# ML estimates for possibly hypothetical materials (not calculations)

* monolayer WSSe (Se side down) on VN(100): ML-r2SCAN+rVV10 unrelaxed work of separation 0.51 J/m²
* Ga₁₂H₁₄N₄ (P-1): ML-r2SCAN+rVV10 bulk modulus 23.8 GPa
* V9Ge3B2Au2 (P4/mmm): ML-r2SCAN+rVV10 shear modulus 98 GPa
* PbV₄O₁₂ (I4₁/acd): ML-DFT (r2SCAN) estimated band gap 2.11 eV